Rough figures, taken from calculations and perturbed at random.

For the P-S pair (P_{Si}–S_{C}) in 4H-SiC (P63mc), approximate r2SCAN gives the E(d = 3.61 Å) − E(nearest pair) for q = +3 (lowest found) as -0.71 eV.
Next is Mo on In's site next to Si on In's site in bixbyite In2O3 (Ia-3), where approximate r2SCAN puts the E(d = 5.13 Å) − E(nearest pair) for q = +4 (lowest found) at 0.68 eV.
Based on approximate r2SCAN, the migration barrier for 3D percolation for N_{i} diffusion in SiO2 (P3221, α-quartz, q = -3) (remark: r2SCAN's barrier changed by +0.39 eV from the smaller supercell to the larger, so it may not be converged in the cell's size; In r2SCAN another form that isn't compact lies up to 0.2 eV below the one that the barrier counts from; The lowest form's or the saddle's largest moves, in the smaller cell and then in HSE06, add up to over 0.8 Å, so HSE06's value is less sure) is estimated at 2.05 eV.
For the Ev(film) - Ev(substrate) for P-3m1 MgI2(0001) on F-43m AlAs(111)A, the approximate r²SCAN+rVV10 with HSE06 band edges value is -2.26 eV.
For a (10-14) grain boundary in Ru with S in hole 1, we find the approximate r²SCAN (VASP, on a learned potential's structure, cutoff ev: 450, mesh ang: 32, semicore: True) mean segregation energy ΔE_seg per point defect to be about -2.53 eV.
Question: For a solid solution of iron in platinum at a temperature of 650 K, what is the lowest site segregation energy ΔE_seg in approximate r2SCAN? Answer: about -0.14 eV.
The approximate r2SCAN result for the unrelaxed W_sep of the crystalline W3Nb–a-HfSiO4 interface, with 2 interfacial O atoms per nm² (remark: a learned potential made the glass) is 2.0 J/m^2.
Based on approximate r2SCAN, the dopant segregation energy (interface minus Si bulk) for the Si0.5Ge0.5/Si(110) heterostructure with an interfacial Ge or Si atom replaced by B (1.19·10¹⁴ at./cm²) (remark: the alloy is an ordered stand-in) is estimated at about -0.3 eV.
The table lists the approximate r2SCAN binding energy Eb (positive means attraction) for (Al_{In}-N_{O})^••• from Al_{In}^× + N_{O}^••• for the Al-N pair (Al_{In}–N_{O}) in bixbyite In2O3 (remark: the host may rearrange around Al_In–N_O(+3)) as 0.91 eV.
According to approximate HSE06, the binding energy Eb (positive means attraction) for neutral pair from neutral constituents for the N-H pair (N_{O}–H_{i}) in monoclinic ZrO2 equals about 3.95 eV.
In the approximate r2SCAN description of Zn migration by the vacancy mechanism in Ru (P63/mmc, hcp, on Ru's site, paired with a vacancy of Ru), the impurity-vacancy binding energy (positive for attraction) is about 0.3 eV.
